Machine-learning estimates, not calculations

estimated r²SCAN+rVV10 gives a hexagonal Nd(0001)/monoclinic MoO2(10-1) stack a work of separation of 3.1 J/m². estimated r²SCAN+rVV10 gives P63/mmc PtSn(10-10) on Pm-3m KMgH3(110) (remark: this method failed a lab check: work of separation) a work of separation of 0.9 J/m². estimated r²SCAN+rVV10 gives a hexagonal Ru(10-10)/orthorhombic PtSi(101) stack a work of separation of 4.5 J/m². estimated r²SCAN+rVV10 gives a rhombohedral Ga2O3(01-12)/orthorhombic MgTi2O5(110) stack a work of separation of 1.3 J/m². estimated r²SCAN+rVV10 predicts that Pmmn CuTe(001) on P63/mmc Ti2GaN(0001) has a work of separation of 2.2 J/m². estimated r²SCAN+rVV10 gives a cubic Pd3Sn(100)/cubic Ag(100) stack a work of separation of 3.4 J/m². estimated r²SCAN+rVV10 predicts that Cd(0001) on top of PdCoO2(01−12) (remark: this method has passed no lab check, and failed one on pairs that react) has a work of separation of 1.3 J/m². estimated r²SCAN+rVV10 predicts that a cubic TiIr3(110)/tetragonal Hf3Ge2(100) stack has a work of separation of 5.3 J/m².